Gd5As2O10I (P21); ML-HSE06 hybrid DFT; predicted band gap 4.19 eV
TmAu(110) on t-ZrO2(001); ML-r2SCAN+rVV10 with HSE06 band edges (remark: this method failed a lab check; 4f levels left out); electron barrier 0.86 eV
zirconium oxide sulfide (Pc); ML-r2SCAN meta-GGA (remark: without LO-TO splitting); highest zone-center phonon frequency 592 cm⁻¹
Ge5TeSe4 (R3m); ML-r2SCAN+rVV10; shear modulus 26.0 GPa
Cd(10-10)/single-layer WS2 contact; ML-r2SCAN+rVV10 with HSE06 band edges (remark: this method failed a lab check); electron barrier 0.49 eV
LaAlSe2 (Pm); ML-r2SCAN and r2SCAN+rVV10; static dielectric constant 21.2
BaSrZnN2 (Immm); ML-HSE06 hybrid DFT; predicted band gap 1.19 eV
Y2TiCd2N2O12 (P21/c); ML-HSE06 hybrid DFT; electronic permittivity 3.56
TlPHSe3 (C2/m); ML-r2SCAN meta-GGA; mean lattice thermal conductivity with one isotope of each element at 300 K by the Boltzmann equation in r2SCAN 0.41 W/(m K)
Re(0001) on LaPO4(001) (monazite structure); ML-r2SCAN+rVV10 with HSE06 band edges; electron barrier 3.13 eV
Cs2HgGeSe4 (C2); ML-HSE06 hybrid DFT; predicted band gap 2.64 eV
RuSiP3O11 (R-3c); ML-r2SCAN and HSE06; static dielectric constant 5.14
SrHf3Hg3PtO12 (P-1); ML-HSE06 hybrid DFT; predicted band gap 2.89 eV
Bi2O3-Nb2O5-CaO-TiO2 glass (27.9 mol% CaO, 23 mol% Nb2O5 and 8.2 mol% TiO2, balance Bi2O3); ML-r2SCAN+rVV10 (remark: a learned potential made the glass); Young's modulus 57 GPa
Ac3YTiBe2O10 (P21/c), Ac migration by the interstitial mechanism, charge: 3, path: the easiest; ML-HSE06 on a learned potential's paths; migration barrier 1.02 eV
InGaN2(010) [wurtzite (10-10)]/ScNiSb(110) interface; ML-r2SCAN+rVV10 (remark: this method failed a lab check); work of separation 2.14 J/m²
bilayer PdTeBr2; ML-r2SCAN+rVV10 (remark: this method failed a lab check); work of separation 0.294 J/m²
SrCa2Po3 (Immm); ML-HSE06, on the structure from r2SCAN+rVV10; electronic permittivity in HSE06 6.43
(311) YMgIr2 surface (Fm-3m); ML-r2SCAN meta-GGA; work function 3.44 eV
a-SiO2/a-HfO2 (oxide layer: 75% Sc + 25% Ba); ML-r2SCAN meta-GGA (remark: a learned potential made the glass; this method failed a lab check; the HfO2 is largely crystalline); threshold shift -0.560 V
Gd2CdO4 (P-1); ML-r2SCAN+rVV10; predicted band gap 2.80 eV
RaTiAsPWO10 (P1); ML-r2SCAN+rVV10, without spin-orbit coupling, over all directions; mean electron effective mass 4.6 electron masses
BaN (R-3); ML-r2SCAN meta-GGA; shear modulus 15.5 GPa
Na7V3S11 (P-1); ML-r2SCAN meta-GGA; mean electron effective mass 6.1 electron masses